| crystal | space group | case | method | ionization potential [eV] |
|---|---|---|---|---|
| BaMnO$_3$(0001) | R$\bar{3}$ | from the bulk band edges | ML-r2SCAN+rVV10 | 3.32 |
| MnPd$_2$O$_6$(211) | Pnnm | from the bulk band edges | ML-HSE | 8.07 |